Surrogate-model predictions

- P-6m2 WN(10-10) on I-42d CuInSe2(110): estimated r2SCAN+rVV10 (remark: this method failed a lab check: work of separation) interfacial work of separation 0.41 J/m²
- P6/mmm FeSn(20-21) on R-3 MgTiO3(01-12): estimated r2SCAN+rVV10 (remark: this method failed a lab check: work of separation) interfacial work of separation 1.09 J/m²
- hexagonal MgB2 (0001)/tetragonal Mo3B2 (100) junction: estimated r2SCAN+rVV10 interfacial work of separation 5.14 J/m²
- C2/m Hf2Te(001) on P-6m2 MoP(10-11): estimated r2SCAN+rVV10 interfacial work of separation 2.18 J/m²
- hexagonal NbN (10-11)/tetragonal Hf5Te4 (110) junction: estimated r2SCAN+rVV10 interfacial work of separation 2.34 J/m²
- trigonal CaSb2O6 (10-12)/rhombohedral CdCN2 (01-12) junction: estimated r2SCAN+rVV10 interfacial work of separation 0.89 J/m²
- film of RuAl (110) on Nb2O5 (100): estimated r2SCAN+rVV10 (remark: this method failed a lab check: a work of adhesion's change between two substrates) interfacial work of separation 1.49 J/m²
- tetragonal ZrH2 (101)/orthorhombic NbB (111) junction: estimated r2SCAN+rVV10 interfacial work of separation 3.29 J/m²